Values estimated by a neural network (not first-principles results)

When the (001) surface of AlSi6 [Pmm2] is calculated with ML-r2SCAN meta-GGA, the E_surf is 1.15 J/m^2.